ML estimates (not simulated directly):

When the TiS$_2$/ML SnSe$_2$ contact is calculated with ML-r²SCAN+rVV10 with HSE06 band edges (remark: this method failed a lab check), the Φ$_{Bn}$ is 0.75 eV. We ran ML-r²SCAN+rVV10 on Dy2TeSe2 (Immm) (temperature: 300) and found that its isotropic average of the lattice thermal conductivity tensor at 300 K without isotopic disorder (phonon Boltzmann equation, r2SCAN meta-GGA) is 4.1 W/mK. When the Sn_Au–Au_Sn double antisite in Co-Au-Sn compound Co$_2$AuSn (Fm-3m, cubic) (charge: 0) is calculated with ML-r2SCAN, the formation energy of a pair of neighbouring anti-site defects is 0.52 eV. We ran ML-r2SCAN on HfNiPdAl (P-3m1) and found that its room-temperature resistivity is 25.5 uOhm cm. When amorphous Ta41Si26Al25Y8 oxide is calculated with an ML model of a learned potential, the mass per unit volume is 4.82 g/cm^3. When the interface between Ir$_3$V and a-ZrO$_2$ is calculated with ML-r2SCAN (remark: a learned potential made the glass), the unrelaxed work of separation is 2.50 J/m^2. When the interface between Zn$_3$Sn and a-SiO$_2$ is calculated with ML-r2SCAN (remark: a learned potential made the glass; this method failed a lab check), the effective work function is 4.22 eV. We ran ML-r2SCAN on dysprosium erbium iron phosphide (DyErFe$_{12}$P$_7$) (P3m1, trigonal) and found that its G is 79 GPa. When Na$_2$Ta$_3$SbO$_9$ (P-1, triclinic) is calculated with ML-r²SCANh, the static dielectric constant ε$_0$ is 27.1. We ran ML-HSE06 on a (100) slab of cesium indium antimonide (Cs$_3$InSb$_2$) (C2/m, monoclinic) (from the bulk band edges) and found that its valence band maximum below the vacuum level is 2.43 eV. We ran ML-r2SCAN on a (10-2) slab of Lu$_2$S$_3$ (lutetium sesquisulfide) (P2$_1$/m, monoclinic) and found that its valence band maximum below the vacuum level is 6.49 eV. When Li-site Y ($\mathrm{Y_{Li}}$) in lithium magnesium silicide (Li$_2$MgSi) (P-43m, cubic) (Δμ at the growth limit of lowest defect ΔH$_f$) is calculated with ML-r²SCAN with HSE06 band edges (remark: further charges may be stable), the defect formation enthalpy with the Fermi energy at midgap is 1.87 eV. When sodium gold chloride (Na$_2$AuCl) (C2/c, monoclinic) is calculated with ML-r2SCAN, the isotropic average of the lattice thermal conductivity tensor at 300 K without isotopic disorder (phonon Boltzmann equation, r2SCAN meta-GGA) is 0.82 W/mK. We ran ML-r²SCAN with HSE06 band edges on the HfAl$_3$/ZnO(0001) interface (remark: this method failed a lab check) and found that its Φ$_{Bn}$ is -0.77 eV. We ran ML-r²SCANh on Sr2Zr3Si3N2O11 (Cc) and found that its static dielectric constant ε$_0$ is 15.7. We ran ML-HSE06+SOC on Si/SiGe (Ge content 12.5%) grown on GaAs(001) (remark: this method failed a lab check) and found that its valence band discontinuity ΔE$_v$ (positive if higher in Si) is -0.06 eV.